Q: What does an ML model of a dielectric-dependent hybrid+SOC give for the SrZrO3/BaTi0.25Zr0.75O3 heterojunction (substrate: SrZrO3(001)) (remark: this method failed a lab check)?
A: The valence-band edge of SrZrO3 above that of BaZr0.75Ti0.25O3 is -0.4 eV.

Q: What does an ML model of a dielectric-dependent hybrid+SOC give for the SrSnO3/BaGe0.75Sn0.25O3 heterojunction (substrate: PrScO3(001)) (remark: this method failed a lab check)?
A: The valence-band edge of SrSnO3 above that of BaSn0.25Ge0.75O3 is -0.7 eV.

Q: What does an ML model of a dielectric-dependent hybrid+SOC give for β-AlGaO3/β-Al0.75Ga1.25O3 on β-Al0.5Ga1.5O3(−201) (remark: this method failed a lab check)?
A: The valence-band edge of β-AlGaO3 above that of β-Al0.75Ga1.25O3 is -0.1 eV.

Task: estimate the ML model of a dielectric-dependent hybrid+SOC result for the Ca0.5Sr0.5ZrO3/CaSnO3 heterojunction (substrate: LaIn0.5Lu0.5O3(001)) (remark: this method failed a lab check).
Answer: valence-band edge of Sr0.5Ca0.5ZrO3 above that of CaSnO3 0.1 eV